Estimated by a model fitted to DFT

ML-r²SCAN+rVV10 predicts that Co2MnAl(100) covered by RuB2(110) has a work per unit area to separate the interface into two free surfaces of 4.2 J/m2.

ML-r²SCAN+rVV10 predicts that Dy2O3(110) covered by Mo3B2(110) (remark: this method failed a lab check: work of separation) has a work per unit area to separate the interface into two free surfaces of 2.29 J/m2.